Formula	Symmetry	System	Method	Remark	(0/−) defect level above the top of the valence band [eV]
CeNa₉Si₄S₁₂	C2	Sn_{Si}	ML-hybrid DFT (HSE06)	further charges may be stable	2.53
zinc silicate	Pnma	Al_{Si}	ML-hybrid DFT (HSE06)	further charges may be stable	1.28
AlZnSbS	R3m	P_{S}	ML-r2SCAN with HSE06 band edges	further charges may be stable	0.00
zinc-blende boron nitride	-	Si_{B}	ML-DFT (r2SCAN)	further charges may be stable	5.59
tin(IV) sulfide	I-42d	V_{S}	ML-DD-RSH-CAM	further charges may be stable	2.85
yttrium sulfide fluoride	P2₁/c	V_{F}	ML-hybrid DFT (HSE06)	further charges may be stable	3.52
AlInSb₂	P-4m2	V_{Sb}	ML-hybrid DFT (HSE06)	further charges may be stable	0.69
RbAgSe4	P212121	P on Se's site	ML-hybrid DFT (HSE06)	further charges may be stable	1.09
CdNa₆I₈	Fm-3m	Iᵢ	ML-hybrid DFT (HSE06)	further charges may be stable	1.90
Mg₂SrSb₂	P-3m1	V_{Sr}	ML-r2SCAN+rVV10 with HSE06 band edges	further charges may be stable	0.00
PdSi₃P₂	P1	V_{Pd}	ML-hybrid DFT (HSE06)	further charges may be stable	0.31
BiSnLi₅I₄O₁₃	I4/mmm	N_{O}	ML-hybrid DFT (HSE06)	further charges may be stable	1.41
GaRbFr₂F₆	Fm-3m	V_{Fr}	ML-hybrid DFT (HSE06)	further charges may be stable	1.23
Ga3AlN4	Pm	C on N's site	ML-hybrid DFT (HSE06)	further charges may be stable	1.00
HfSnSe3	P21/m	Se vacancy	ML-hybrid DFT (HSE06)	further charges may be stable	0.73
SrS3	P-421m	N on S's site	ML-hybrid DFT (HSE06)	further charges may be stable	1.67